# Machine-learning estimates for possibly hypothetical materials

Crystal, Method, Remark, Reversible work per unit area to separate the interface into two free surfaces [J/m2]
interface between NiAl(110) and CeO₂(111) (fluorite type), ML-r²SCAN+rVV10, this method failed a lab check, 1.5
interface between Ca(001) and TiSi₂(111) (C49 structure), ML-r²SCAN+rVV10, this method failed a lab check, 1.8
interface between Ir(111) and MgGa₂O₄(001) (spinel type), ML-r²SCAN+rVV10, this method failed a lab check, 1.0
interface between Al(111) and SrMoO₃(110) (cubic perovskite type), ML-r²SCAN+rVV10, this method failed a lab check, 1.8
interface between CuAu(101) and BeO(11−20) (wurtzite type), ML-r²SCAN+rVV10, this method failed a lab check, 0.6
Ru(0001) on TiSi-ended Ti5Si3(10−11) (Mn5Si3 structure), ML-r²SCAN+rVV10, this method failed a lab check, 4.6
interface between Fe(110) and BaWO₄(101) (scheelite type), ML-r²SCAN+rVV10, this method failed a lab check, 0.7
interface between Al₃Sc(111) and Ca-terminated CaTiO₃(010) (orthorhombic perovskite type), ML-r²SCAN+rVV10, this method failed a lab check, 1.1
interface between Cd(0001) and Ti-terminated TiB₂(0001) (aluminium diboride type), ML-r²SCAN+rVV10, this method failed a lab check, 3.0
interface between Ni(111) and TiSi-terminated Ti₅Si₃(10−11) (Mn5Si3 type), ML-r²SCAN+rVV10, this method failed a lab check, 4.1
Pd(001) on N-ended TaN(11−21) (ε-TaN structure), ML-r²SCAN+rVV10, this method failed a lab check, 3.2
Tl(0001) on Nb2O5(111) (B-type pentoxide structure), ML-r²SCAN+rVV10, this method failed a lab check, 0.5
Bi(0001) on ZrN(001) (rock salt structure), ML-r²SCAN+rVV10, this method failed a lab check, 1.0
Nb(110) on WSi2(001) (molybdenum disilicide structure), ML-r²SCAN+rVV10, this method failed a lab check, 4.5
interface between TiAl(101) and MgTiO₃(10−14) (ilmenite type), ML-r²SCAN+rVV10, this method failed a lab check, 1.7
interface between Ru(0001) and NaF(001) (rock salt type), ML-r²SCAN+rVV10, this method failed a lab check, 0.4
interface between Sn(100) and VSi₂(11−21) (C40 type), ML-r²SCAN+rVV10, this method failed a lab check, 1.6
interface between Sr(111) and VN(110) (rock salt type), ML-r²SCAN+rVV10, this method failed a lab check, 2.4
Co(0001) on La2O3(0001) (A-type sesquioxide structure), ML-r²SCAN+rVV10, this method failed a lab check, 1.2
interface between La(001) and MoB₂(10−14) (rhombohedral MoB₂ type), ML-r²SCAN+rVV10, this method failed a lab check, 3.2
interface between Ag(001) and TaSi₂(10−11) (C40 type), ML-r²SCAN+rVV10, this method failed a lab check, 2.3
Ir(001) on WSi2(110) (molybdenum disilicide structure), ML-r²SCAN+rVV10, this method failed a lab check, 5.6
Ni(001) on CdF2(110) (fluorite structure), ML-r²SCAN+rVV10, this method failed a lab check, 1.4
interface between TiN(001) and C-terminated Ti₃AlC(001) (antiperovskite type), ML-r²SCAN+rVV10, this method failed a lab check, 2.2
Ti(0001) on Al2SiO5(001) (andalusite structure), ML-r²SCAN+rVV10, this method failed a lab check, 2.1
interface between Mo(110) and Na₂O(110) (antifluorite type), ML-r²SCAN+rVV10, this method failed a lab check, 1.6
interface between Pt(001) and Mo₅Si₃(101) (W5Si3 type), ML-r²SCAN+rVV10, this method failed a lab check, 5.0
interface between Mg(0001) and MgB-terminated MgB₂(10−14) (aluminium diboride type), ML-r²SCAN+rVV10, this method failed a lab check, 1.6
interface between La(111) and TaN-terminated Ta₂N(11−21) (ε-Fe2N type), ML-r²SCAN+rVV10, this method failed a lab check, 2.8
interface between NiAl(110) and LiF(001) (rock salt type), ML-r²SCAN+rVV10, this method failed a lab check, 0.3
interface between Rh(111) and C(110) (diamond structure), ML-r²SCAN+rVV10, this method failed a lab check, 5.1